Properties predicted by machine learning for real and hypothetical materials (not first-principles results).

[ML-r²SCAN] ordered Ba0.875Sr0.125Pd [P-3m1, #164] (remark: without LO-TO splitting): highest Γ-point phonon frequency = 132 cm⁻¹
[ML-r²SCAN] La-Ni-Tl compound La12Ni6Tl [Im-3, #204], (110) surface plane: work function Φ = 2.86 eV
[an ML model of the study of a defect (r²SCAN, against HSE06's band edges)] La2NICl2 [Ibam], N vacancy (remark: further charges may be stable): E_form (mid-gap Fermi level, growth conditions favoring the defect) = -0.93 eV
[ML-r²SCAN] a-Ga0.91N0.08Cu0.01 (2.387 g/cc) (remark: a learned potential made the glass): zero-frequency dielectric constant = 20.6